* SiNSOF5 in C2221: ML-r2SCAN electronic permittivity by r2SCAN 2.0
* MgLa2S4 in Fd-3m: ML-r2SCAN and r2SCAN+rVV10 electronic permittivity 4.9